Values estimated by a neural network for possibly hypothetical materials (not simulated directly)

With ML-r2SCAN+rVV10, we obtain for magnesium gallium selenide (space group C2/m, no. 12) a bulk modulus of 35.5 GPa.
With ML-r²SCAN, we obtain for Ba<sub>4</sub>MnFeWSbO<sub>12</sub> (space group P4<sub>2</sub>mc, no. 105) a formation energy of -2.55 eV per atom.
With ML-r2SCAN+rVV10 with HSE06 band edges, we obtain for monolayer WS2 on VN(100) (remark: this method failed a lab check) an electron barrier of 0.30 eV.
With ML-r²SCAN, we obtain for a neutral Fe vacancy in Fe3Y2Al18 (space group Fd-3m) (Fe-rich) a formation energy of 1.68 eV.
With ML-HSE06, we obtain for AgHF2 (space group R-3m) a predicted band gap of 3.53 eV.
With ML-HSE06, we obtain for a Mg vacancy in SrCaMgP<sub>2</sub> (space group Pnma, no. 62) (remark: further charges may be stable) a transition level above valence band (0/-1) of 0.29 eV.
Calculations on Sn<sub>3</sub>Te<sub>4</sub>Pd<sub>2</sub>Pb (space group P4mm, no. 99) with ML-r2SCAN+rVV10 yield a plasma frequency of 2.91 eV.
Calculations on amorphous Ti63Si29La8 oxide with an ML model of a learned potential yield a density of 3.83 g/cm³.
Calculations on sodium tantalate/PbTi<sub>0.25</sub>Ge<sub>0.75</sub>O<sub>3</sub> grown on LaAl<sub>0.75</sub>Ga<sub>0.25</sub>O<sub>3</sub>(001) with an ML model of a dielectric-dependent hybrid+SOC (remark: this method failed a lab check) yield a hole barrier from the first layer into the second of -1.43 eV.
With ML-HSE06+D3, we obtain for CaSi<sub>4</sub>N<sub>2</sub>O<sub>5</sub> (space group C2, no. 5) a predicted band gap of 4.31 eV.
With ML-r2SCAN+U, we obtain for Be4MnCuO6 (space group C2) a formation energy of -2.47 eV per atom.
With ML-r²SCAN, we obtain for WMo<sub>8</sub>(110) (space group I4/mmm, no. 139) a surface energy of 3.08 J/m².